Estimates for ideal, clean interfaces

According to estimated r2SCAN+rVV10, the Pm (0001) [P63/mmc]/Bi2Te3 (0001) [R-3m] interface (remark: this method failed a lab check: work of separation) has a work of separation of 1.9 J/m².